ML-DFT-r2SCAN gives Vac(N)^× in Mg2CaBN3 (P63/mmc) (N-rich) a defect formation energy of 3.88 eV.

ML-HSE06 with spin–orbit coupling gives InGaAs (In content 43.75%)/GaAsSb (Sb content 18.75%) (substrate: InAs(001)) (remark: this method failed a lab check) a conduction band offset ΔEc (positive if lower in In0.4375Ga0.5625As) of 0.16 eV.

ML-DFT-r2SCAN predicts that ScAl6VCu6 (P212121) has a direction-averaged coefficient of linear thermal expansion (CLTE) at 300 K of 12.9 ppm/K.

ML-r2SCAN+rVV10 predicts that ZnPb4SBr2O3 (C2/c) has a K0 of 30.6 GPa.

ML-HSE06 with spin–orbit coupling gives SiGe (Ge content 43.75%)/ZnSSe (Se content 62.5%) (substrate: Si0.75Ge0.25(001)) (remark: this method failed a lab check) a conduction band offset ΔEc (positive if lower in Si0.5625Ge0.4375) of 0.13 eV.

ML-DFT-r2SCAN predicts that InAl2N3 (P63mc) (temperature: 300) has a r2SCAN-BTE orientationally averaged lattice thermal conductivity at 300 K in the isotopically pure limit of 88 W/m·K.

ML-DFT-r2SCAN gives ordered Si0.5Ge0.5Cu (Fm-3m) an enthalpy of formation of 0.26 eV per atom.

ML-r2SCAN+rVV10 predicts that BaMgGeS4 (Ama2) has an enthalpy of formation of -1.44 eV per atom.

ML-r2SCAN, without spin-orbit coupling, averaged at 300 K, over all directions gives TbO2 (P63/mmc) a ⟨mh*⟩ of 1.52 m0.

ML-r2SCAN+rVV10 with HSE06 band edges gives ML WS2 in contact with NbS2 (remark: this method failed a lab check) an electron injection barrier of 1.98 eV.

ML-DFT-r2SCAN predicts that the (02-21) surface of (NH4)3Nb3Cl10 (R-3m) has an ionization energy of 4.37 eV.

ML-DFT-r2SCAN predicts that AsIn3Ti2 (Pmma) has a predicted bandgap energy of 0.00 eV.

ML-r2SCAN+rVV10 with HSE06 band edges gives Fm-3m Na2Te(111) on Pnma Sb2Se3(100) a valence band offset ΔEv (positive if lower in Sb2Se3) of 0.40 eV.

ML-DFT-PBEsol gives Ru8Ga (I4/mmm) an enthalpy of formation of 0.04 eV per atom.

ML-r2SCAN+rVV10 with HSE06 band edges predicts that thortveitite-type In2Si2O7(010)/defect chalcopyrite ZnIn2Te4(100) has a valence band offset ΔEv (positive if lower in ZnIn2Te4) of -2.00 eV.

ML-r2SCAN+rVV10 gives the InSiS3 bilayer (remark: this method failed a lab check) a work of separation of 0.242 J/m².